Learned estimates of DFT results (not calculations).

| crystal | symmetry | method | remark | estimated E_gap [eV] |
|---|---|---|---|---|
| barium tin carbide Ba2SnC3 | Pmma, #51 | ML-r²SCAN+rVV10 | - | 0.00 |
| intermetallic AuPtIn | F-43m, #216 | ML-r²SCAN+rVV10 | - | 0.00 |
| Rb3Pu4Am2Cl7F14 | Cmmm, #65 | ML-r²SCAN | - | 0.21 |
| K2Rb2MgSn2Te7 | C2/c, #15 | ML-r²SCAN+rVV10 | - | 1.26 |
| Zn4Pd3O | P4/mbm | ML-r²SCAN | - | 0.00 |
| lanthanum americium phosphide LaAm4P5 | I4/m, #87 | ML-r²SCAN | - | 0.00 |
| Cs2Rb2LiGd2AgBr12 | P-1, #2 | ML-r²SCAN+rVV10 | - | 2.79 |
| praseodymium gallium oxide Pr3GaO6 | Cmc21, #36 | ML-r²SCAN | 4f levels left out | 4.31 |
| indium uranium telluride InUTe | R-3m, #166 | ML-r²SCAN+rVV10 | - | 0.00 |
| NiV2O6 | Pmc21 | ML-r²SCAN+U | - | 1.96 |
| CaHf3Mg3Ga3Mo3 | Immm | ML-r²SCAN | - | 0.00 |
| Sb4PIn2 | R-3m | ML-optB88-vdW | - | 0.00 |